Machine-learning estimates, not calculations

* α-quartz SiO2 (P3221), complex of a Ga_Si substitution and Sn replacing a Si atom: ML-estimated HSE06 (remark: shallow levels aren't counted) +1/0 transition level relative to the CBM (downward) 7.62 eV
* β-Si3N4, single Ti atom replacing Si immediately neighbouring one Fe atom in place of a host Si atom: ML-predicted HSE06 (remark: shallow levels aren't counted) distance of the 0/-1 level below the conduction band 4.58 eV
* zinc-blende GaSb, one Sn atom in place of a host Ga atom next to Ga on the Sb sublattice: estimated HSE06 (remark: shallow levels aren't counted) transition level below conduction band (0/-1) 0.72 eV
* wurtzite GaN (P63mc), Nb in place of one Ga atom next to P at a Ga site: estimated HSE06 (remark: shallow levels aren't counted) transition level below conduction band (+1/0) 0.34 eV
* α-Al2O3, complex of Ge substituting for Al and As at a site normally held by Al at nearest-neighbour separation: estimated HSE06 (remark: shallow levels aren't counted) E_C − ε(+3/+2) 4.87 eV
* zinc-blende SiGe (F-43m), Ge at an interstitial site paired with a single B atom replacing Ge at nearest-neighbour distance, an ordered alloy: surrogate HSE06 (remark: shallow levels aren't counted) charge transition level (+1/-1) below the conduction band minimum 0.26 eV
* 4H-SiC (P63mc), single Co interstitial with an extra N atom between lattice sites as its nearest neighbour: ML-predicted HSE06 (remark: shallow levels aren't counted) charge transition level (+1/0) below the conduction band minimum 1.63 eV
* cubic GaP, Cd on the Ga sublattice next to the C-on-P substitution: ML-predicted HSE06 (remark: shallow levels aren't counted) 0/-1 transition level relative to the CBM (downward) 2.22 eV